{"compound": "Ag2CdSiTe2S2", "space_group": "C2, monoclinic", "method": "ML-HSE06 hybrid DFT", "predicted bandgap energy [eV]": 1.59}
{"compound": "Ag2GaSe3", "space_group": "Cc, monoclinic", "method": "ML-HSE06 hybrid DFT", "predicted bandgap energy [eV]": 0.00}